Estimated by a model fitted to DFT

At the surrogate HSE06 level, the +3 state of the interstitial N atom in wurtzite ZnO shows a long-range migration barrier of 1.55 eV. At the estimated r2SCAN level, interstitial N [+3] in monoclinic HfO2 shows a migration energy of 1.93 eV.